Estimated by a model fitted to DFT

Calculations on InF3(0001) [R-3c] on top of BaAl2O4(0001) [P6322] with ML-r2SCAN+rVV10 yield a work of separation W_sep of 1.4 J/m2.

Calculations on Pm-3m ZrRh3(100) on I-42d ZnSnP2(110) with ML-r2SCAN+rVV10 (remark: this method failed a lab check: work of separation) yield a work of separation W_sep of 3.74 J/m2.